Estimates for ideal, clean interfaces

We ran ML-predicted r²SCAN+rVV10 on Pnma LaGaO3(001) on R-3c NdAlO3(10-14) and found that its work of separation is 3.21 J/m². We ran ML-predicted r²SCAN+rVV10 on an YMg(100)/PtSn(10-10) stack and found that its work of separation is 2.46 J/m².